Estimated by a model fitted to DFT

Im-3m W(111) on P41212 TeO2(110) / estimated r2SCAN+rVV10 (remark: this method failed a lab check: work of separation) / work of separation: 3.02 J/m²
tetragonal NbRu(101) grown on cubic NaCl(100) / estimated r2SCAN+rVV10 (remark: this method failed a lab check: work of separation) / work of separation: 0.44 J/m²